Estimates, from a fitted model

# ML-estimated heat of formation [eV per atom]; ML-estimated volume per atom [Å³]; ML-estimated volume modulus [GPa]; ML-estimated Debye temperature [K]; ML-estimated thermal conductivity [W/(m K)]
cubic MgPt13 (Fm-3c, no. 226), -0.11 15.15 265 250 43.8
Dy3I11Li2, -1.54 37.5 15.7 130 0.490
Cl6DyK2Na, -2.41 28.5 19.8 210 1.03
RuSi0.77Ge0.23, -0.59 13.14 203 460 6.7
Hf3TeV3, -0.37 18.41 116 280 3.29
Ge3La, -0.58 21.6 67 290 18.0
HfAl0.39Zn2.61, -0.33 16.26 107 310 28.2
dysprosium diantimonide, -0.85 26.8 62 220 10.5
LaGeNbBi2O9 (Pbam), -2.33 13.80 97 360 0.95
Al4Sc, -0.36 17.68 84 490 46.9
Si4P3, -0.20 18.97 62 500 12.9
In4Mo, -0.02 24.5 68 240 5.0
Ba5O3, -2.13 37.5 22.0 140 1.56
Ag3NO3W, -0.79 14.99 60 170 0.89
In3La5, -0.52 33.0 44.0 170 1.53
SrZr2, 0.04 30.8 40.6 210 13.5
Br2CaH2O7, -0.83 13.23 33.3 300 1.22
Ni2C, 0.07 9.23 218 450 26.5
Al0.8455Mg0.0445B2, -0.14 8.70 169 900 139
EuPd2.85B0.48Pt0.15, -0.69 16.38 132 220 14.4
ClH2LiS, -0.92 15.90 16.5 280 1.60
calcium fluoroberyllate, -3.94 12.04 63 430 4.42
Ba2Br8Cs3H5, -1.60 30.0 15.5 140 0.64
HfMg2, -0.01 22.1 64 280 24.1